Compound & Space group & System & Method & Adsorption energy of O by RPBE [eV] \\
\hline
Ac1 O1 Rh1 Te1 & P4/nmm & (111) face & ML-RPBE & 0.79 \\